Output of a DFT surrogate for real and hypothetical materials:

interface between Sc0.9Si0.1O1.55 and GaN by ML-r2SCAN with hybrid band edges (remark: a learned potential made the glass; this method failed a lab check) => electron barrier 2.0 eV
interface between Ti0.7Sn0.3O2 and 4H-SiC by ML-r2SCAN with hybrid band edges (remark: a learned potential made the glass; this method failed a lab check) => electron barrier -0.4 eV